{"formula": "orthorhombic BaAg₂SnO₄ (barium silver tin oxide)", "sg": "Cccm", "xc": "ML-r2SCAN meta-GGA", "strongest infrared line wavenumber [1/cm]": 404}
{"formula": "rhombohedral As2 Bi2 Sn2 Tb2 Y1", "sg": "R3̄m", "xc": "ML-r2SCAN+rVV10", "ε_2^inter(5 eV)": 8.34}
{"formula": "tetragonal As1 Cu2 H6 Mo3 N2", "sg": "I4̄m2", "xc": "ML-r2SCAN meta-GGA", "modulus of hydrostatic compression [GPa]": 141}
{"formula": "Y3Rh2PtSn3", "sg": "P-62m", "xc": "ML-r2SCAN meta-GGA", "width of the hyperbolic region [eV]": 0.000}
{"formula": "orthorhombic Ag4 Bi1 Ir6 Mo4 O21", "sg": "Cmcm", "xc": "ML-r2SCAN+U", "d ln M/d ln V": 0.70}
{"formula": "cubic Rh-Ca compound RhCa₇", "sg": "Fm3̄m", "xc": "ML-r2SCAN meta-GGA", "λ at the reflectance dip [nm]": 464}
{"formula": "trigonal Y₂Pd₃AuSi₄ (yttrium palladium gold silicide)", "sg": "P3", "xc": "ML-r2SCAN meta-GGA", "longitudinal wave speed c_L [km/s]": 5.17}
{"formula": "Al3SeBr7", "sg": "I41/a", "xc": "ML-HSE06 hybrid DFT", "estimated min. direct gap (incl. SOC) [eV]": 4.61}